Estimates for ideal, clean interfaces

crystal; functional; remark; ideal work of separation [J m⁻²]
RbLuS₂(0001) [R-3m] on Ca₄Bi₂O(001) [I4/mmm]; surrogate r²SCAN+rVV10; -; 0.17
Pm-3m HfRu(110) on Fd-3m Si(100); surrogate r²SCAN+rVV10; this method failed a lab check: work of separation; 3.23
LaCuO₃(01-12) [R-3c] on CuAu₃(100) [Pm-3m]; surrogate r²SCAN+rVV10; -; 2.71
Co₂MnGa(110) [Fm-3m] on InGaSb₂(100) [P-4m2] [zincblende (110)]; surrogate r²SCAN+rVV10; this method failed a lab check: work of separation; 1.76
P63/mmc C(0001) on R-3m MgAl2Se4(0001); surrogate r²SCAN+rVV10; this method failed a lab check: work of separation; 0.26
P63/mmc ZrNi3(10-11) on P213 RhSi(110); surrogate r²SCAN+rVV10; -; 4.19
VH₂(111) [Fm-3m] on Sm(0001) [P6₃/mmc]; surrogate r²SCAN+rVV10; -; 2.29
Fm-3m Co2MnGe(100) on Fm-3m CaSe(100); surrogate r²SCAN+rVV10; this method failed a lab check: work of separation; 1.61
LaCu₂(0001) [P6/mmm] on AgAlTe₂(101) [I-42d]; surrogate r²SCAN+rVV10; this method failed a lab check: work of separation; 1.49
TlErS₂(0001) [R-3m] on AlAs(110) [F-43m]; surrogate r²SCAN+rVV10; -; 0.18
Sb(0001) on a rock salt-structured VC(110) substrate; surrogate r²SCAN+rVV10; this method has passed no lab check, and failed one on pairs that react; 1.48
Ta(110) [Im-3m] on SrZrO₃(001) [Pnma]; surrogate r²SCAN+rVV10; this method failed a lab check: work of separation; 2.28